Machine-learning estimates, not calculations

crystal, functional, remark, work of separation [J/m²]
orthorhombic TiSi (210)/cubic HoRh (110) interface, ML-r2SCAN+rVV10, -, 2.8
Sc-terminated aluminium diboride-structured ScB2 (11−21) with a K (110) overlayer, ML-r2SCAN+rVV10, "this method has passed no lab check, and failed one on pairs that react", 0.6
cubic Mo3Ge (100)/cubic Au (111) interface, ML-r2SCAN+rVV10, -, 3
cubic VH2 (110)/rhombohedral Al2O3 (01-12) interface, ML-r2SCAN+rVV10, this method failed a lab check: work of separation, 1.4
P63/mmc Dy(10-11) on I4/mcm TiSb2(110), ML-r2SCAN+rVV10, -, 2.5
I4/mmm Ba2ZrS4(001) on P63mc ZnO(10-10), ML-r2SCAN+rVV10, -, 1.5
cubic Fe (110)/tetragonal Cu2ZnSiTe4 (110) interface, ML-r2SCAN+rVV10, this method failed a lab check: work of separation, 1.2
R-3m Pt2Te3(0001) on F-43m BeSe(110), ML-r2SCAN+rVV10, this method failed a lab check: work of separation, 0.3
tetragonal SnO2 (110)/orthorhombic Ag3PS4 (100) interface, ML-r2SCAN+rVV10, -, 0.8
hexagonal LiNbO2 (0001)/rhombohedral CaPdF6 (11-20) interface, ML-r2SCAN+rVV10, -, 2.7
I4/mmm WSi2(001) on I4/m Ti5Se4(110), ML-r2SCAN+rVV10, -, 1.6
cubic LaRu2 (111)/tetragonal V3S (101) interface, ML-r2SCAN+rVV10, -, 3
Li-terminated γ-LiAlO2-structured LiAlO2 (101) with a V (110) overlayer, ML-r2SCAN+rVV10, this method failed a lab check: a work of adhesion's change between two substrates, 1.1
Im-3m Na(100) on Pm-3m Ni3Ge(111), ML-r2SCAN+rVV10, -, 1.4
trigonal Ta2C (10-10)/monoclinic ZnWO4 (010) interface, ML-r2SCAN+rVV10, this method failed a lab check: work of separation, 2.7
Pa-3 PdSb2(110) on Pnma Ir2Si(010), ML-r2SCAN+rVV10, -, 2.7
Fe2P-structured Pd2Si (0001) with a Ce (001) overlayer, ML-r2SCAN+rVV10, "this method has passed no lab check, and failed one on pairs that react", 3.3
hexagonal Tc (0001)/monoclinic ZnV2O6 (10-1) interface, ML-r2SCAN+rVV10, this method failed a lab check: work of separation, 1.8
C2/m NbTe2(20-1) on I4/mmm WSi2(001), ML-r2SCAN+rVV10, -, 1
orthorhombic MoGe2 (001)/hexagonal ZnO (10-10) interface, ML-r2SCAN+rVV10, this method failed a lab check: work of separation, 1.6
P63/mmc Ru(0001) on Pm-3m HfIr3(111), ML-r2SCAN+rVV10, -, 6.1
Fm-3m PrH2(110) on P-3m1 Ni2In3(01-11), ML-r2SCAN+rVV10, -, 1.5
cubic DyH2 (110)/cubic Bi4Si3O12 (110) interface, ML-r2SCAN+rVV10, this method failed a lab check: work of separation, 2
cubic Co2MnSi (110)/orthorhombic Sb2Se3 (101) interface, ML-r2SCAN+rVV10, this method failed a lab check: work of separation, 1.8
cubic Al (111)/orthorhombic CaTiO3 (001) interface, ML-r2SCAN+rVV10, this method failed a lab check: work of separation, 1.2
tetragonal FeNi (100)/cubic Rb2PtCl6 (111) interface, ML-r2SCAN+rVV10, this method failed a lab check: work of separation, 1.3
Rh(111) on VN(110) (rock salt structure), ML-r2SCAN+rVV10, "this method has passed no lab check, and failed one on pairs that react", 4.1
cubic InSb (100)/cubic LiH (100) interface, ML-r2SCAN+rVV10, -, 0.4
cubic TiIr3 (100)/cubic ErMg (100) interface, ML-r2SCAN+rVV10, -, 4.7
cubic ScPdSb (110)/tetragonal SnO2 (110) interface, ML-r2SCAN+rVV10, -, 1.7
orthorhombic InI (001)/trigonal SnS2 (0001) interface, ML-r2SCAN+rVV10, -, 0.3
cubic YMg (100)/cubic CoSi (100) interface, ML-r2SCAN+rVV10, -, 3.1